Machine-learning estimates, not calculations

Compound; Space group; System; Functional; Result
rutile stannic oxide; -; Mg–Nb defect pair (Mg_{Sn}–Nb_{Sn}); ML-estimated DFT-HSE06; pairing energy for Mg_{Sn} (q = -1) + Nb_{Sn} (q = +1) → (Mg_{Sn}-Nb_{Sn}) (q = 0) (energy cost of separating the pair) 1 eV
low quartz (silicon dioxide); -; Mg–N defect pair (Mg_{Si}–N_{i}); ML-estimated DFT-HSE06; pairing energy for Mg_{Si} (q = -2) + N_{i} (q = -1) → (Mg_{Si}-N_{i}) (q = -3) (energy cost of separating the pair) -1.48 eV
zircon-type hafnium orthosilicate; -; Y–Mn defect pair (Y_{Hf}–Mn_{i}); estimated DFT-HSE06; pairing energy for neutral defects (energy cost of separating the pair) 4.67 eV
beta-gallia; C2/m, No. 12; Li–C defect pair (Li_{Ga}–C_{i}); ML-predicted DFT-HSE06; pairing energy for n-type limit, EF = Ec (energy cost of separating the pair) 0.85 eV
monoclinic hafnium dioxide; P21/c, No. 14; Ca–Co defect pair (Ca_{Hf}–Co_{i}); surrogate DFT-HSE06; pairing energy for Ca_{Hf} (q = -2) + Co_{i} (q = +2) → (Ca_{Hf}-Co_{i}) (q = 0) (energy cost of separating the pair) 1.42 eV
4H-silicon carbide; P63mc, No. 186; Cl–Ga defect pair (Cl_{C}–Ga_{C}); ML-estimated DFT-HSE06; pairing energy for Cl_{C} (q = +2) + Ga_{C} (q = -1) → (Cl_{C}-Ga_{C}) (q = +1) (energy cost of separating the pair) 1.09 eV
tetragonal strontium titanium oxide; I4/mcm, No. 140; Zn–Zn defect pair (Zn_{Sr}–Zn_{Sr}); ML-estimated DFT-HSE06; pairing energy for Zn_{Sr} (q = 0) + Zn_{Sr} (q = 0) → (Zn_{Sr}-Zn_{Sr}) (q = 0) (energy cost of separating the pair) 0.14 eV
cubic diamond (carbon); -; Mg–Mn defect pair (Mg_{C}–Mn_{i}); surrogate DFT-HSE06; pairing energy for Mg_{C} (q = -2) + Mn_{i} (q = +1) → (Mg_{C}-Mn_{i}) (q = -1) (energy cost of separating the pair) 4.02 eV
zircon-type ZrSiO4; -; K–S defect pair (K_{Si}–S_{O}); ML-estimated DFT-HSE06; pairing energy for K_{Si} (q = +1) + S_{O} (q = +2) → (K_{Si}-S_{O}) (q = +3) (energy cost of separating the pair) 4.99 eV
zinc-blende Si0.5Ge0.5; F-43m, No. 216; In–Mg defect pair (In_{Si}–Mg_{Ge}), chemically ordered alloy; ML-estimated DFT-HSE06; pairing energy for In_{Si} (q = -1) + Mg_{Ge} (q = 0) + h⁺ → (In_{Si}-Mg_{Ge}) (q = 0) (energy cost of separating the pair) 0.82 eV
cadmium telluride; -; Cd-site Li next to an interstitial vanadium atom; estimated DFT-HSE06; pairing energy for p-type limit, EF = Ev (energy cost of separating the pair) 0.82 eV
wurtzite ZnO; P63mc; N on O's site next to interstitial C; ML-DFT-HSE06; pairing energy for N_{O} (q = 0) + C_{i} (q = +2) → (N_{O}-C_{i}) (q = +2) (energy cost of separating the pair) 1.71 eV
aluminum nitride; -; Nb–vacancy defect pair (Nb_{Al}–V_{Al}); ML-estimated DFT-HSE06; pairing energy for Nb_{Al} (q = +2) + V_{Al} (q = 0) → (Nb_{Al}-V_{Al}) (q = +2) (energy cost of separating the pair) 0.66 eV
magnesia; -; C–Na defect pair (C_{O}–Na_{Mg}); ML-estimated DFT-HSE06; pairing energy for C_{O} (q = -2) + Na_{Mg} (q = -1) → (C_{O}-Na_{Mg}) (q = -3) (energy cost of separating the pair) -1.06 eV
wurtzite GaN; P63mc; Ge on Ga's site next to interstitial Be; ML-predicted DFT-HSE06; pairing energy for Ge_{Ga} (q = +1) + Be_{i} (q = +2) → (Ge_{Ga}-Be_{i}) (q = +3) (energy cost of separating the pair) -1.04 eV
corundum (aluminium oxide); -; Ge–S defect pair (Ge_{Al}–S_{O}); surrogate DFT-HSE06; pairing energy for Ge_{Al} (q = -3) + S_{O} (q = 0) → (Ge_{Al}-S_{O}) (q = -3) (energy cost of separating the pair) 1.04 eV
zinc-blende GaAs; F-43m; Br on As's site next to S on As's site; estimated DFT-HSE06; pairing energy for neutral defects (energy cost of separating the pair) 0.22 eV
zinc-blende boron arsenide; -; Ti–K defect pair (Ti_{B}–K_{i}); estimated DFT-HSE06; pairing energy for Ti_{B} (q = +1) + K_{i} (q = +1) → (Ti_{B}-K_{i}) (q = +2) (energy cost of separating the pair) -0.12 eV
ordered Hf0.5Zr0.5O2; Pc, No. 7; Ga–Se defect pair (Ga_{Zr}–Se_{O}), chemically ordered alloy; surrogate DFT-HSE06; pairing energy for Ga_{Zr} (q = -1) + Se_{O} (q = +2) → (Ga_{Zr}-Se_{O}) (q = +1) (energy cost of separating the pair) 1.6 eV
bixbyite indium sesquioxide; Ia-3, No. 206; W–Mn defect pair (W_{In}–Mn_{i}); estimated DFT-HSE06; pairing energy for W_{In} (q = +3) + Mn_{i} (q = 0) + e⁻ → (W_{In}-Mn_{i}) (q = +2) (energy cost of separating the pair) 0.64 eV
germanium; -; P–Re defect pair (P_{Ge}–Re_{Ge}); ML-DFT-HSE06; pairing energy for P_{Ge} (q = +1) + Re_{Ge} (q = 0) → (P_{Ge}-Re_{Ge}) (q = +1) (energy cost of separating the pair) 0.38 eV
IGZO; P2/m, No. 10; Ag–Ta defect pair (Ag_{In}–Ta_{Ga}), chemically ordered alloy; surrogate DFT-HSE06; pairing energy for Ag_{In} (q = -1) + Ta_{Ga} (q = +2) → (Ag_{In}-Ta_{Ga}) (q = +1) (energy cost of separating the pair) 0.82 eV
2H-tungsten diselenide; -; Ga–Se defect pair (Ga_{W}–Se_{W}); surrogate DFT-HSE06; pairing energy for Ga_{W} (q = -2) + Se_{W} (q = 0) → (Ga_{W}-Se_{W}) (q = -2) (energy cost of separating the pair) 0.24 eV
2H-molybdenum(IV) sulfide; -; O–K defect pair (O_{S}–K_{i}); ML-predicted DFT-HSE06; pairing energy for n-type limit, EF = Ec (energy cost of separating the pair) 0.18 eV
rutile TiO2; P42/mnm; Ba on Ti's site next to S on O's site; estimated DFT-HSE06; pairing energy for EF = Ev + Eg/2 (energy cost of separating the pair) 0.37 eV
monoclinic ZrO2; P21/c; Fe on Zr's site next to La on Zr's site; ML-DFT-HSE06; pairing energy for n-type limit, EF = Ec (energy cost of separating the pair) -0.12 eV
boron nitride; F-43m, No. 216; Na–O defect pair (Na_{B}–O_{N}); ML-DFT-HSE06; pairing energy for neutral defects (energy cost of separating the pair) 6.88 eV
silicon; -; Te–Li defect pair (Te_{Si}–Li_{i}); ML-DFT-HSE06; pairing energy for EF = Ev + Eg/2 (energy cost of separating the pair) -0.17 eV
hexagonal lanthanum(III) oxide; -; Be–F defect pair (Be_{La}–F_{O}); ML-predicted DFT-HSE06; pairing energy for neutral defects (energy cost of separating the pair) 4.42 eV
ceria (cerium(IV) oxide); Fm-3m, No. 225; C–Li defect pair (C_{O}–Li_{i}); ML-estimated DFT-HSE06; pairing energy for C_{O} (q = -1) + Li_{i} (q = +1) → (C_{O}-Li_{i}) (q = 0) (energy cost of separating the pair) 0.45 eV
alpha-quartz GeO2; P3121; La on Ge's site next to interstitial Ni; ML-DFT-HSE06; pairing energy for n-type limit, EF = Ec (energy cost of separating the pair) 0.46 eV